# Approximate values from a learned model for possibly hypothetical materials (not simulated directly)

ML-r²SCAN run on Mn2WS6 in C2/m finished: formation energy = -0.7 eV/atom